## Rb4B2SI2O3 (P-1)
ML-HSE06 results
estimated band gap: 4.50 eV

## amorphous Fe48B27Co20Ta5
ML-r2SCAN results
remark: a learned potential made the glass
formation energy: -0.03 eV/atom

## Sr3InSe4Br (I4/mcm), magnesium-for-indium substitution
ML-HSE06 results
remark: further charges may be stable
transition level above valence band (0/-1): 0.52 eV

## P42/mnm IrO2(110) on Fm-3m PrN(100)
ML-r2SCAN+rVV10 with HSE06 band edges results
remark: this method failed a lab check; 4f levels left out
electron barrier: 0.07 eV

## Ba2Pd4Al3As (P-4m2)
ML-r2SCAN results
formation energy: -0.77 eV/atom

## amorphous Al60Si22Ir18 oxynitride with 30% N
ML-r2SCAN+rVV10 results
remark: a learned potential made the glass
density: 4.34 g/cm³

## Ga3GeC (Cmcm)
ML-r2SCAN results
resistivity at 300 K: 31.2 μΩ cm

## LaTe2 (P4/nmm)
ML-r2SCAN+rVV10 results
plasma frequency: 4.64 eV

## Au3Ta/ZrO2 interface
ML-r2SCAN results
remark: a learned potential made the glass; this method failed a lab check
effective work function: 4.43 eV

## Cs2Ra2ZrTa2O10 (Fmm2)
ML-r2SCAN results
bulk modulus: 71 GPa

## Ni3Au2Be4(1 1 0) slab (I4/mmm)
ML-RPBE results
adsorption energy of S by RPBE: -1.68 eV

## amorphous tellurium-sulfur (65 at.% Te and 35 at.% S)
ML-r2SCAN+D3 results
remark: a learned potential made the glass
estimated gap without tail states: 0.99 eV

## amorphous SiO2/HfO2 with an oxide layer of Ta
ML-r2SCAN results
remark: a learned potential made the glass; this method failed a lab check; the HfO2 is largely crystalline
threshold shift: -0.220 V

## Mg19SbC2ON7S2 (P6_3/mmc)
ML-r2SCAN results
bulk modulus: 98 GPa

## amorphous Si69Mg19Ta12 oxide
ML-r2SCAN+rVV10 results
remark: a learned potential made the glass
formation energy: -2.96 eV/atom

## amorphous Si64Bi20Zn16 oxynitride with 18% N
ML-r2SCAN+rVV10 results
remark: a learned potential made the glass
density: 4.23 g/cm³

## amorphous Fe35Co32Nb12Si21
ML-r2SCAN results
remark: a learned potential made the glass
density: 7.55 g/cm³

## Ba2ZrO4 (Pbam), missing oxygen atom
ML-DD-RSH-CAM results
remark: further charges may be stable
transition level above valence band (+1/0): 4.91 eV

## RaCuFeO3 (Ima2)
ML-r2SCAN+U results
estimated band gap: 1.83 eV

## Sr2GaSnN (P21/m)
ML-r2SCAN results
static dielectric constant: 21.0

## a-SiO2/a-HfO2 (oxide layer: 75% Na + 25% Ra)
ML-r2SCAN results
remark: a learned potential made the glass; this method failed a lab check; the HfO2 is largely crystalline
threshold shift: -1.593 V

## amorphous Sb28Ta4Te68
ML-r2SCAN with HSE06's shift results
remark: a learned potential made the glass; this method failed a lab check
estimated Tauc gap: 0.64 eV

## Eu5Ta3NbO15 (P-3m1)
ML-HSE06 results
estimated band gap: 0.88 eV

## Zn4MnO5 (P3m1)
ML-r2SCAN+U results
hole mass: 4.1 m_e